Approximate values: calculated results with some random noise added.

Estimated E(2+/+) - E_VBM for a Cl–F defect pair (Cl_C–F_i) in 4H-carborundum (P6_3mc, No. 186) (approximate DFT (r2SCAN)): 2.19 eV.
Applied to a Nb–vacancy defect pair (NbTi–VTi) in anatase (titanium(IV) oxide) (remark: the host may rearrange around Nb_Ti–v_Ti(+1)), approximate hybrid DFT (HSE06) gives the E(+/3−) - E_VBM as about 1.89 eV.
Turning to Al on C's site next to Sn on C's site in C (Fd-3m), the approximate DFT (r2SCAN) E(+/0) - E_VBM amounts to about 2.64 eV.
The E(−/2−) - E_VBM for a Ti dopant on a Hf site (TiHf) in orthorhombic hafnium(IV) oxide (HfO2) (Pca2_1, No. 29), according to approximate PBE0, is about 5.33 eV.
The short answer is that the approximate hybrid DFT (HSE06) E(2+/+) - E_VBM for F on O's site next to Sr on Zr's site in monoclinic ZrO2 (P21/c) (remark: the host may rearrange around F_O–Sr_Zr(+2); the host may rearrange around F_O–Sr_Zr(+1)) is about -0.3 eV.
The E(5+/3+) - E_VBM that approximate DFT (r2SCAN) assigns to Mg on Hf's site next to N on O's site in HfO2 (Pca21) (remark: the host may rearrange around Mg_Hf–N_O(+5); Mg_Hf–N_O(+5) may not be converged) is 0.18 eV.
The E(+/−) - E_VBM for interstitial H next to interstitial O in monoclinic ZrO2 (P21/c), according to approximate PBE0, is about 2.4 eV.
For reference, the approximate DFT (r2SCAN) E(0/−) - E_VBM for a Li–F defect pair (Li_Ga–F_i) in wurtzite gallium mononitride (remark: Li_Ga–F_i(0) can rearrange into a lower defect; Li_Ga–F_i can rearrange into a lower defect) is about 1.0 eV.
For a Mg–Ti defect pair (MgHf–TiHf) in monoclinic hafnium zirconate (HfZrO4) (Pc, No. 7, an ordered alloy) (remark: the host may rearrange around Mg_Hf–Ti_Hf(+1)), the E(+/0) - E_VBM at the approximate DFT (r2SCAN) level of theory is about 0.65 eV.
In approximate DFT (r2SCAN), the E(+/2−) - E_VBM associated with Zr on Y's site next to a vacancy of Y in cubic Y2O3 (Ia-3) (remark: the host may rearrange around Zr_Y–v_Y(+1)) is 0.31 eV.
Entry for an As–vacancy defect pair (AsSi–VSi) in 4H-carborundum (P6_3mc, No. 186) (remark: As_Si–v_Si(+1) can rearrange into a lower defect; As_Si–v_Si(0) can rearrange into a lower defect; As_Si–v_Si can rearrange into a lower defect): approximate DFT (r2SCAN) E(+/0) - E_VBM = -0.07 eV.
Our approximate PBE0 estimate of the E(3−/4−) - E_VBM for a N–vacancy defect pair (NO–VLa) in rhombohedral perovskite lanthanum aluminium oxide is 2.82 eV.
Note that the approximate hybrid DFT (HSE06) E(−/2−) - E_VBM for a Li–Mn defect pair (LiGa–MnGa) in α-gallium mononitride is 1.6 eV.
The table lists the approximate PBE0 E(0/−) - E_VBM for an Al–Mg defect pair (AlSi–MgSi) in α-quartz silicon(IV) oxide (P3_221, No. 154) (remark: the host may rearrange around Al_Si–Mg_Si(0)) as about 3.1 eV.
Approximate DFT (r2SCAN) predicts the E(2+/0) - E_VBM for a B–C defect pair (BSi–CN) in orthorhombic disilicon dinitride oxide (Si2N2O) (Cmc2_1, No. 36) (remark: B_Si–C_N(+2) has rearranged away from the named sites; the host may rearrange around B_Si–C_N(+2); B_Si–C_N can rearrange into a lower defect) to be about 0.1 eV.
